Crystal	Theory	Remark	ΔE_form [eV per atom]
amorphous B59Nb21Zr20 oxide	ML-r²SCAN+rVV10	a learned potential made the glass	-2.82
melt-quenched amorphous Hf-Al-La-O (cation ratio Hf:Al:La = 60:22:18)	ML-r²SCAN+rVV10	a learned potential made the glass	-3.66
amorphous Te58Ti42 oxide	ML-r²SCAN+rVV10	a learned potential made the glass	-1.99
melt-quenched amorphous La-Hf-Ta-Si-O (cation ratio La:Hf:Ta:Si = 43:42:10:5)	ML-r²SCAN+rVV10	a learned potential made the glass	-3.67
melt-quenched amorphous silicon-selenium-sulfur (39 at.% Si, 44 at.% Se and 17 at.% S)	ML-r²SCAN+rVV10	a learned potential made the glass	-0.39
melt-quenched amorphous gallium-manganese-tungsten-hydrogen (71 at.% Ga, 10 at.% Mn, 9 at.% W and 10 at.% H, density 3.173 g/cm³)	ML-r²SCAN+rVV10	a learned potential made the glass	0.30
melt-quenched amorphous hafnium-nitrogen (82 at.% Hf and 18 at.% N)	ML-r²SCAN	a learned potential made the glass	-0.49
melt-quenched amorphous arsenic-tellurium-selenium (14 at.% As, 28 at.% Te and 58 at.% Se)	ML-r²SCAN+rVV10	a learned potential made the glass	0.06